These calculated values have been blurred a little, so none is exact.

As for monolayer In2Se3-oct stacked on monolayer CdI$_2$, the conduction band offset ΔE$_c$ (positive if lower in CdI$_2$) with approximate r2SCAN+rVV10 with HSE06 band edges comes out at -2.1 eV.
The approximate HSE metastable (1-/2-) CTL below the CBM for interstitial F next to interstitial H in monoclinic ZrO2 (P21/c) (remark: F_i–H_i can rearrange into a lower defect) is about 1.60 eV.
If approximate r²SCAN is used for Br in Ir at 400 K, the resulting free energy of grain boundary segregation is about -1.7 eV.
The approximate r2SCAN+rVV10 value of the ideal work of separation (unrelaxed) for MoTe$_2$ monolayer supported on Rh(110) is 2.14 J/m^2.
Entry for the lithium-carbon pair (Li$_\text{i}$–C$_\text{O}$) in monoclinic Ga$_2$O$_3$ (remark: C_O–Li_i(+5) may not be converged; the host may rearrange around C_O–Li_i(+5)): approximate r²SCAN complex binding energy (positive means attraction) for C$_\text{O}^{4+}$ + Li$_\text{i}^{1+}$ ⇌ (C$_\text{O}$-Li$_\text{i}$)$^{5+}$ = -1.57 eV.
What does approximate r²SCAN give for the lowest obtained energy ΔE$_{min}$ at 4.24 Å defect spacing and charge -1, measured from the closest-pair configuration of the titanium-nitrogen pair (Ti$_\text{Hf}$–N$_\text{O}$) in baddeleyite-type HfO$_2$? 0.1 eV.
Approximate HSE | the interface between the GaP film and the Si(001) substrate | valence band offset ΔE$_v$ (positive if lower in Si) | about -0.8 eV
[approximate r²SCAN] The energy barrier for migration along [0 0 1] for gold hopping between interstitial positions in O$_2$Ti (#136, rutile, +3 charge state) (remark: The test that the top is a first-order saddle didn't settle) is about 1.1 eV.
Modelling the silicon-fluorine pair (Si$_\text{Hf}$–F$_\text{O}$) in HfO$_2$ (#29) with approximate HSE, one finds that the metastable (1+/0) CTL below the CBM is 0.46 eV.
The approximate r2SCAN+rVV10 with HSE06 band edges result for the conduction band offset ΔE$_c$ (positive if lower in MoSe$_2$) of CdPSe3 on MoSe2 is -0.23 eV.
In this work, the valence band offset ΔE$_v$ (positive if lower in In$_{0.1875}$Al$_{0.8125}$As$_{0.1875}$P$_{0.8125}$) for the AlAs/In$_{0.1875}$Al$_{0.8125}$As$_{0.1875}$P$_{0.8125}$ heterojunction on a (001) GaAs substrate at the approximate HSE06+SOC level is about 0.20 eV.
Based on approximate r²SCAN, the E(Ga site, 2nd In$_{0.25}$Ga$_{0.75}$N atomic layer) − E(main interface site) for Al incorporated on Ga or In sites at the In$_{0.25}$Ga$_{0.75}$N/GaN(0001) heterojunction interface (2.85·10¹⁴ at./cm²) is estimated at 0.02 eV.
Density functional theory with approximate HSE puts the complex binding energy (positive means attraction) for neutral pair from neutral constituents for the lithium-germanium pair (Li$_\text{Ga}$–Ge$_\text{Ga}$) in wurtzite GaN at 3.3 eV.
The valence band offset ΔE$_v$ (positive if lower in Si) obtained with approximate r2SCAN+rVV10 with HSE06 band edges for an AgSbF$_6$(110)/Si(110) junction is about -1.22 eV.
We consider Immm CsS(101) on C2/c Lu2SiO5(20-1), for which the approximate r2SCAN+rVV10 with HSE06 band edges valence band offset ΔE$_v$ (positive if lower in Lu$_2$SiO$_5$) is 2.0 eV.
Our approximate r2SCAN with HSE06 band edges estimate of the hole barrier height for the TiSb/β-Ga$_2$O$_3$(001) contact (remark: this method failed its lab check) is 4.2 eV.
Note on interstitial O at the Ge/Si(110) interface (1.59·10¹⁴ at./cm²): transfer energy from bulk Si to bulk Ge with approximate HSE is 1.54 eV.
For a CaO$_2$(001)/LuTaO$_4$(11$\bar{1}$) junction, the approximate r2SCAN+rVV10 with HSE06 band edges valence band offset ΔE$_v$ (positive if lower in LuTaO$_4$) is about 0.35 eV.
